{"formula": "barium carbonate", "sg": "Pnma", "case": "N_O center", "xc": "ML-DD-RSH-CAM", "remark": "further charges may be stable", "transition level above valence band (0/-1) [eV]": 5.22}
{"formula": "BaGe(PO₄)₂", "sg": "C2/m", "case": "K_Ba center", "xc": "ML-DD-RSH-CAM", "remark": "further charges may be stable", "transition level above valence band (0/-1) [eV]": 2.15}
{"formula": "AlVS₄", "sg": "I4̄", "case": "v_S center", "xc": "ML-DD-RSH-CAM", "remark": "further charges may be stable", "transition level above valence band (0/-1) [eV]": 2.24}
{"formula": "Hf₃SnO₈", "sg": "P2", "case": "La_Hf center", "xc": "ML-r2SCAN with HSE06 band edges", "remark": "further charges may be stable", "transition level above valence band (0/-1) [eV]": 1.11}